Estimates, from a fitted model

For each compound: ML-estimated fundamental band gap [electronvolts]; ML-estimated Debye temperature [K]; ML-estimated bulk modulus [GPa]; ML-estimated highest phonon frequency [cm-1]
Ca4Si3Ag6TeS12 | 2.44 239 52 530
In₁₃.₈₆Bi₁₂.₁₄S₃₈ | 1.38 213 43.2 320
BiSbTe2Se | 0.24 173 43.9 160
monoclinic P₈S₆.₄₈Te₁.₆₂ (C2/c) | 2.07 202 15.3 580
Rb₆Na₆Tb₂Re₃Br₃₀ | 1.97 131 13.8 240
TlAs0.96P0.04Se2 | 1.40 138 21.3 290
MoRe₀.₀₁Se₁.₉₉ | 1.43 252 45.3 350
orthorhombic AgHgTeBr (Pmma) | 2.02 103 21.5 200
Cd₀.₃Ca₀.₇O | 4.14 512 120 460
Zn₂N₀.₉₈Y₀.₀₂Cl | 3.23 320 75 610
TiWGa2H2O9 (P21/m) | 3.40 451 97 1900
GeSe₀.₇₉S₀.₂₁ | 1.25 228 37.4 280
NdIn₀.₅Y₀.₅O₃ | 4.42 411 151 620
Zn₀.₈Mg₀.₂S | 3.85 341 73 380
Pr2Ir9Br3O15 | 1.48 274 132 690
Ag₄TiSe₄ | 1.28 166 40.4 300